{"formula": "aluminum arsenide (Al7As10)", "sg": "#1", "xc": "ML-r2SCAN meta-GGA", "bulk modulus [GPa]": 60}